Machine-learning estimates, not calculations

formula & symmetry & case & theory & result \\
\hline
h-BN & P6₃/mmc, no. 194 & chromium–strontium defect pair (Crᵢ–Sr_B) & ML-predicted hybrid DFT (HSE06) & association energy (energy released on pairing) for Sr_B[-] + Crᵢ[+] -> (Sr_B–Crᵢ)[0] 2.71 eV \\
tetragonal O₄SiZr & I4₁/amd, no. 141 & sodium–beryllium defect pair (Na_Si–Be_Si) & estimated hybrid DFT (HSE06) & association energy (energy released on pairing) for Fermi energy at mid-gap -1.37 eV \\
monoclinic HfO₂ & P2₁/c, no. 14 & lithium–boron defect pair (Liᵢ–B_Hf) & ML-predicted hybrid DFT (HSE06) & association energy (energy released on pairing) for B_Hf[+] + Liᵢ[+] -> (B_Hf–Liᵢ)[2+] 1.07 eV \\
zinc-blende InP & - & oxygen–calcium defect pair (Oᵢ–Ca_In) & ML-estimated hybrid DFT (HSE06) & association energy (energy released on pairing) for Fermi energy at mid-gap 0.28 eV \\
monoclinic Ga₂O₃ & - & nitrogen–fluorine defect pair (Nᵢ–F_O) & ML-estimated hybrid DFT (HSE06) & association energy (energy released on pairing) for neutral defects 2.41 eV \\
Si-I & - & fluorine–silver defect pair (F_Si–Ag_Si) & ML-estimated hybrid DFT (HSE06) & association energy (energy released on pairing) for Ag_Si[0] + F_Si[+] -> (Ag_Si–F_Si)[+] 2.78 eV \\
rutile O₂Sn & - & carbon–aluminum defect pair (C_O–Al_Sn) & surrogate hybrid DFT (HSE06) & association energy (energy released on pairing) for Al_Sn[-] + C_O[6+] -> (Al_Sn–C_O)[5+] 3.79 eV \\
α-GaN & - & manganese–arsenic defect pair (Mn_Ga–As_Ga) & ML-hybrid DFT (HSE06) & association energy (energy released on pairing) for As_Ga[2+] + Mn_Ga[0] -> (As_Ga–Mn_Ga)[2+] 0.27 eV \\
wurtzite AlN & P6₃mc, no. 186 & zinc–molybdenum defect pair (Zn_Al–Mo_Al) & ML-estimated hybrid DFT (HSE06) & association energy (energy released on pairing) for Mo_Al[+] + Zn_Al[-] -> (Mo_Al–Zn_Al)[0] 0.63 eV \\
monoclinic ordered Hf₀.₅Zr₀.₅O₂ & Pc, no. 7 & vacancy–oxygen defect pair (V_O–O_Hf), alloy with ordered site occupancy & ML-hybrid DFT (HSE06) & association energy (energy released on pairing) for O_Hf[2-] + V_O[2+] -> (O_Hf–V_O)[0] 2.32 eV \\
2H-MoS₂ & - & oxygen–yttrium defect pair (Oᵢ–Y_Mo) & ML-estimated hybrid DFT (HSE06) & association energy (energy released on pairing) for Y_Mo[-] + Oᵢ[0] -> (Y_Mo–Oᵢ)[-] 0.37 eV \\
cubic O₃Y₂ & Ia3̄, no. 206 & vacancy–iron defect pair (V_O–Fe_Y) & ML-hybrid DFT (HSE06) & association energy (energy released on pairing) for neutral defects 2.08 eV \\